| Compound | Symmetry | Case | Functional | Remark | Result |
|---|---|---|---|---|---|
| Ni2In/CdS(000-1) stack | - | - | ML-r2SCAN with HSE06 band edges | this method failed a lab check | barrier height Φ_Bn 0.32 eV |
| monoclinic Au3Cu6Ge8Mg4 | Pm, #6 | - | ML-DFT-r2SCAN | - | Drude plasma frequency 4.75 eV |
| 76.5SiO2·9.3Al2O3·14.2ZrO2 glass | - | - | ML-r2SCAN with HSE06's shift | a learned potential made the glass; this method failed a lab check | estimated band gap energy by the Tauc method 5.91 eV |
| monolayer MoTe2 on Ag(111) | - | - | ML-r2SCAN+rVV10 with HSE06 band edges | this method failed a lab check | barrier height Φ_Bn 0.42 eV |
| triclinic BaBi6CaFr4RaSr4 | P-1, #2 | temperature: 300 | ML-r2SCAN+rVV10 | - | lattice contribution to the thermal conductivity at room temperature (directional average, single isotope per element, r2SCAN + BTE) 0.36 W/mK |
| K4PaU3O12 | P21/c | - | ML-r2SCAN+U | - | estimated bandgap energy 2.11 eV |
| Bi4As3Se | Pm | - | ML-r2SCAN+rVV10 | - | formation energy -0.06 eV per atom |
| monoclinic Ba2Ta2O7 (barium tantalum oxide) | C2/m, #12 | Cl-on-O substitution | ML-r2SCAN with HSE06 band edges | further charges may be stable | (0/+) level relative to the valence band maximum 4.34 eV |
| K3Al2ZnSn4O12 | P3 | - | ML-DFT-HSE06 | - | estimated bandgap energy 2.95 eV |
| tetragonal NO3Ti10Zr | I-42m, #121 | - | ML-DFT-HSE06 | - | estimated bandgap energy 0.00 eV |
| Cu(001)/Ca-terminated orthorhombic perovskite-structured CaSnO3(010) stack | - | - | ML-r2SCAN+rVV10 | this method failed a lab check | interfacial cleavage energy 0.99 J/m^2 |
| HfPb/a-Al2O3 gate stack, with 4.5 O/nm² at the interface | - | - | ML-DFT-r2SCAN | a learned potential made the glass | work of separation with slabs frozen at the interface geometry 2.48 J/m^2 |
| hexagonal Ti3BeC2 (titanium beryllium carbide) | P6_3/mmc, #194 | neutral C vacancy defect, C-rich limit | ML-DFT-PBEsol | - | defect formation energy 2.51 eV |
| tetragonal As2HoLaO8 | I4_1/a, #88 | - | ML-DFT-r2SCAN | - | effective hole mass 5.3 m0 |
| cubic Hf3AlC (hafnium aluminum carbide) | Pm-3m, #221 | (110) slab | ML-RPBE | - | RPBE-calculated carbon adsorption energy ΔE_C* 0.96 eV |
| monoclinic Na3Y2Bi16 intermetallic | P2_1/m, #11 | - | ML-r2SCAN+rVV10 | - | formation energy -0.27 eV per atom |
| trigonal Co6FeNi2Pt2Y | P-3m1, #164 | - | ML-DFT-r2SCAN | - | average linear thermal expansion coefficient at room temperature 10.9 ppm/°C |
| tetragonal Ge2P2Sr | P4_2mc, #105 | As-on-P substitution, at the allowed chemical potentials that minimize its formation energy | ML-r2SCAN with HSE06 band edges | further charges may be stable | midgap formation energy 0.07 eV |
| monoclinic YBeTaO5 (yttrium beryllium tantalum oxide) | C2/c, #15 | - | ML-DFT-r2SCAN | - | electronic dielectric constant 4.16 |
| P4_2/nmc ZrO2(001) contacted by P6_3/mmc Cd(10-11) | - | - | ML-r2SCAN+rVV10 with HSE06 band edges | this method failed a lab check | barrier height Φ_Bn 0.85 eV |
| triclinic Al2BBe7N9Sn | P-1, #2 | - | ML-DD-RSH-CAM | - | estimated bandgap energy 5.38 eV |
| orthorhombic NaPaO3 (sodium protactinium oxide) | Cmcm, #63 | - | ML-DFT-r2SCAN | - | effective hole mass 1.70 m0 |
| amorphous Ge35Se60S5 | - | - | ML-r2SCAN+rVV10 | a learned potential made the glass | Young modulus 16.9 GPa |
| orthorhombic K2Na3InO4 (potassium sodium indium oxide) | Pnnm, #58 | - | ML-DFT-r2SCAN | - | bulk elastic modulus 48.0 GPa |